Neural-network predictions for known or invented materials

Task: estimate the ML-DFT-r2SCAN result for Ca6FeSb2 (P-62m).
Answer: density of states at the Fermi level 0.272 per eV per atom

Task: estimate the ML-DFT-r2SCAN result for La6Zr4Fe9Si13SnC2 (Cmm2).
Answer: density of states at the Fermi level 0.371 per eV per atom